Estimates, from a fitted model

# ML-estimated bulk modulus [GPa]; ML-estimated melting point [K]; ML-estimated modulus of rigidity [GPa]
OsGa$_8$, 84, 871, 50
Nb$_3$V$_3$Ag$_2$Rh$_2$F$_{13}$, 82, 1285, 36.1
CuBiO$_2$Cl, 57, 1126, 26.8
K$_5$Sb$_6$Al$_2$, 19.5, 892, 9.4
SrLa$_2$Gd$_2$O$_7$, 119, 2349, 61
Si$_2$Sn, 74, 1093, 45.8
hexagonal Ti$_3$Al$_{1.056}$Mn$_{0.044}$C$_{1.8}$ [P6$_3$/mmc, #194], 160, 2348, 122
Si$_{0.77}$Ge$_{0.23}$C, 217, 2532, 186
CsC2AuN2, 13.7, 586, 7.0
RbYb(FeAs)$_4$, 56, 1430, 31.4
CdSb2F12, 24.3, 610, 16.6
Mg(ClO$_3$)$_2$, 21.3, 512, 14.4
Zn2P0.2V1.8O7, 80, 1203, 35.1
Si3Hg2Se8, 27.0, 866, 13.2
TlBrO$_4$, 25.9, 598, 12.2
Ta$_2$F$_{0.658}$H$_{0.282}$, 199, 2004, 86